Q: What does ML-r2SCAN give for Ti7O11N2 (P1)?
A: The static dielectric constant κ is 41.8.

Task: estimate the ML-r²SCAN with HSE06's shift result for amorphous Si59Bi26Al15 oxynitride with 36% N (remark: a learned potential made the glass; this method failed a lab check).
Answer: predicted optical gap E$_{opt}$ from Tauc extrapolation 3.66 eV

Task: estimate the ML-r²SCAN+U result for Mg$_{2}$Mn$_{2}$LaOsO$_{8}$ (Cmm2, no. 35).
Answer: predicted energy band gap 0.37 eV

Task: estimate the ML-HSE06 result for As-site O (O$_{\mathrm{As}}$) in arsenic(III) telluride (C2/m, no. 12) (remark: further charges may be stable).
Answer: ε(+/0) − E$_{v}$ 0.28 eV